Surrogate-model predictions

formula  space group  case  theory  remark  result
monoclinic ordered Hf0.5Zr0.5O2  Pc  Al_{Zr}-Ge_{Zr} pair, chemically ordered alloy  ML-predicted HSE06 hybrid DFT  shallow levels aren't counted  (+/0) defect level above the top of the valence band 0.8 eV
HfO2  Pca21  Ba on Hf's site next to W on Hf's site  surrogate HSE06 hybrid DFT  shallow levels aren't counted  (2+/0) defect level above the top of the valence band 1.04 eV